All results below come from a machine-learned surrogate that estimates what the named method would give; none is a calculation or measurement. Some random noise has been added.

The predicted film-substrate work of separation (including relaxation, with the impurity remaining on the surface where it is more stable) for a layer of Ag (001) on a substrate of rock salt-structured TiN (001) with 1.10 ML of Al sandwiched between them (remark: not checked against measurements), using ML-estimated DFT (r2SCAN), is 1.4 J/m^2.
This section concerns a film of Ti (0001) on paratellurite-structured TeO2 (101) with B at an areal density of 11.6 nm^-2 at the interface (remark: this method failed a lab check: a work of adhesion's change between two substrates), whose impurity-modified work of separation in ML-estimated r2SCAN+rVV10 is 3.17 J/m^2.
For a system consisting of X2 oxyorthosilicate-structured Y2SiO5 (-111) coated with Co (0001), with 5.3e14 S atoms per square centimetre at the boundary (remark: not checked against measurements), the ML-estimated DFT (r2SCAN) relaxed separation work (lower of the values for leaving the impurity on the film or on the substrate) is 0.6 J/m^2.
If ML-estimated DFT (r2SCAN) is used for Cu (001) on B-terminated aluminium diboride-structured TiB2 (0001) with 7.6 atoms of Cr per square nanometre where the two meet (remark: not checked against measurements), the resulting relaxed work of separation (cost per unit area of detaching the film, with the impurity on the more favourable face) is 2.8 J/m^2.
Modelling RuAl (110)/MnP-structured NiGe (011) with 2.1 atoms of F per square nanometre between film and substrate (remark: not checked against measurements) with ML-estimated DFT (r2SCAN), one finds that the film-substrate work of separation (including relaxation, with the impurity remaining on the surface where it is more stable) is about 2.08 J/m^2.
With the ML-estimated r2SCAN+rVV10 functional, the relaxed film-substrate work of separation for the interface between Cu (111) and shcherbinaite-structured V2O5 (001) containing 13.5 atoms of Si per square nanometre (remark: this method failed a lab check: a work of adhesion's change between two substrates) works out to 1.4 J/m^2.
In the case of the interface between Rh (111) and Ga2O3 (100) (β-gallia type) containing Cl at 9.5 atoms per nm² (remark: this method failed a lab check: a work of adhesion's change between two substrates), the relaxed work of separation (cost per unit area of detaching the film, with the impurity on the more favourable face) from ML-estimated r2SCAN+rVV10 is 0.2 J/m^2.
For a layer of Cu (111) on a substrate of rock salt-structured ZrC (001) with an amount of Cl equivalent to 1/2 ML sandwiched between them (remark: this method has passed no lab check, and failed one on pairs that react), we find the ML-estimated r2SCAN+rVV10 relaxed work of separation (cost per unit area of detaching the film, with the impurity on the more favourable face) to be about 1.10 J/m^2.
The ML-estimated DFT (r2SCAN) work of adhesion (energy per area to part the interface into relaxed surfaces, leaving the impurity where the energy is lower) for In (101) on paratellurite-structured TeO2 (101) with Si at an areal density of 12.8 nm^-2 trapped beneath the film (remark: not checked against measurements) is about 0.8 J/m^2.
The short answer is that the ML-estimated DFT (r2SCAN) impurity-modified work of separation for the interface between Ag (001) and rhombohedral MoB2-structured MoB2 (10-14) containing B at a dose of 8.6e14 cm^-2 (remark: not checked against measurements) is about 1.67 J/m^2.
With ML-estimated r2SCAN+rVV10, the relaxed work of separation (impurity left on the energetically preferred surface) for Cu (111) bonded to HfO2 (-111) (baddeleyite type) with B at an areal density of 11.5 nm^-2 in between (remark: this method failed a lab check: a work of adhesion's change between two substrates) is 1.1 J/m^2.
For the work of adhesion (energy per area to part the interface into relaxed surfaces, leaving the impurity where the energy is lower) of a layer of Ni (001) on a substrate of β-NaFeO2-structured LiGaO2 (010) with C at a dose of 1.3e15 cm^-2 sandwiched between them (remark: this method failed a lab check: a work of adhesion's change between two substrates), ML-estimated r2SCAN+rVV10 yields 1.4 J/m^2.
The predicted relaxed work of separation (cost per unit area of detaching the film, with the impurity on the more favourable face) for an overlayer of Sn (100) on wurtzite-structured ZnO (10-10) with Cr at 6.8 atoms per nm² at the buried interface (remark: this method failed a lab check: a work of adhesion's change between two substrates), using ML-estimated r2SCAN+rVV10, is 1.59 J/m^2.
ML-estimated DFT (r2SCAN) | a layer of In (101) on a substrate of HfO2 (100) (polar orthorhombic hafnia type) with P at a coverage of 0.75 ML sandwiched between them (remark: not checked against measurements) | film-substrate work of separation (including relaxation, with the impurity remaining on the surface where it is more stable) | about 0.31 J/m^2
